A fitted model's guesses

With ML-r²SCAN, we obtain for a neutral missing O atom (v_O) in monoclinic C7H5I2O2Re [C2/m, no. 12] (in the oxygen-rich limit) an energy of formation of 4.11 eV.
Calculations on a (11-2)-oriented surface of triclinic Sr2Cl3F13 [P-1, no. 2] with ML-r²SCAN yield a VBM depth below vacuum of 8.08 eV.
Calculations on tetragonal Ni2HfO4 [P-4m2, no. 115] with ML-r2SCAN+U and HSE06 yield a static k value of 14.7.
Calculations on hexagonal Mg2CuO3 [P6_3/mmc, no. 194] with ML-r²SCAN yield an ε∞ (r2SCAN) of 4.53.
Calculations on rhombohedral RaSm2O4 [R-3m, no. 166] with ML-r2SCAN+rVV10 yield a shear elastic modulus of 48.5 GPa.
Calculations on Cs2SrP2O7 [P21/c] with ML-r²SCAN yield a heat of formation of -2.75 eV/atom.
Calculations on the hexagonal ZrNi3(0001)/tetragonal Sr2ZnN2(001) interface, coincidence cell 3 with ML-r2SCAN+rVV10 with HSE06 band edges (remark: this method failed a lab check) yield an n-type Schottky barrier of 0.70 eV.
Calculations on a (100)-oriented surface of orthorhombic Ca5In2Sb6 [Pbam, no. 55] (from the bulk band edges) with ML-r2SCAN+rVV10 yield a VBM depth below vacuum of 3.09 eV.